Values estimated by a neural network for real and hypothetical materials (not simulated directly)

Within ML-r2SCAN+U, orthorhombic O$_{3}$Rb$_{2}$Zn [Cmce] (remark: without LO-TO splitting) is found to have a highest optical phonon frequency at Γ of 785 cm⁻¹. tetragonal Mg$_{4}$O$_{20}$V$_{5}$Y$_{3}$ [I4$_{1}$/amd] was studied in ML-r2SCANh (remark: without LO-TO splitting), where its highest optical phonon frequency at Γ equals 912 cm⁻¹. Within ML-r2SCAN meta-GGA, Hf2ZrAl6Cd3N12 [Cm] (remark: without LO-TO splitting) is found to have a highest optical phonon frequency at Γ of 797 cm⁻¹. rhombohedral HfRh$_{2}$Sb$_{2}$Zr [R3m] was studied in ML-r2SCAN meta-GGA (remark: without LO-TO splitting), where its highest optical phonon frequency at Γ equals 220 cm⁻¹. triclinic Ba$_{2}$GeMoO$_{5}$S$_{2}$ [P$\bar{1}$] was studied in ML-r2SCAN+rVV10 (remark: without LO-TO splitting), where its highest optical phonon frequency at Γ equals 909 cm⁻¹. trigonal Fe(OH)$_{2}$ (ferrous hydroxide) [P$\bar{3}$m1] was studied in ML-r2SCAN+U+rVV10 (remark: without LO-TO splitting), where its highest optical phonon frequency at Γ equals 3607 cm⁻¹. monoclinic AuCsN$_{4}$O$_{12}$ [P2$_{1}$/c] was studied in ML-r2SCAN meta-GGA (remark: without LO-TO splitting), where its highest optical phonon frequency at Γ equals 1584 cm⁻¹. Within ML-r2SCAN meta-GGA, monoclinic Br$_{4}$OsSc$_{4}$ [C2/c] (remark: without LO-TO splitting) is found to have a highest optical phonon frequency at Γ of 296 cm⁻¹. Within ML-r2SCAN meta-GGA, cubic Al$_{4}$As$_{6}$Ir$_{7}$ [Im$\bar{3}$m] (remark: without LO-TO splitting) is found to have a highest optical phonon frequency at Γ of 306 cm⁻¹. Within ML-r2SCAN meta-GGA, SrLaCuO3 [Pnma] (remark: without LO-TO splitting) is found to have a highest optical phonon frequency at Γ of 640 cm⁻¹. Within ML-r2SCAN+U, triclinic Cs$_{2}$Mn$_{5}$NaO$_{10}$ [P1] (remark: without LO-TO splitting) is found to have a highest optical phonon frequency at Γ of 717 cm⁻¹. Within ML-r2SCAN+U, Sr5Mn4O9 [Cm] (remark: without LO-TO splitting) is found to have a highest optical phonon frequency at Γ of 553 cm⁻¹. Within ML-r2SCAN+rVV10, triclinic AlCuS$_{5}$Zn$_{3}$ [P1] (remark: without LO-TO splitting) is found to have a highest optical phonon frequency at Γ of 438 cm⁻¹. monoclinic Ag$_{2}$GeHgSe$_{4}$ [Cc] was studied in ML-r2SCAN+rVV10 (remark: without LO-TO splitting), where its highest optical phonon frequency at Γ equals 284 cm⁻¹. monoclinic ErFO$_{3}$Te [P2$_{1}$/c] was studied in ML-r2SCAN meta-GGA (remark: without LO-TO splitting), where its highest optical phonon frequency at Γ equals 780 cm⁻¹. tetragonal IK$_{2}$MgSb [P4/nmm] was studied in ML-r2SCAN meta-GGA (remark: without LO-TO splitting), where its highest optical phonon frequency at Γ equals 247 cm⁻¹.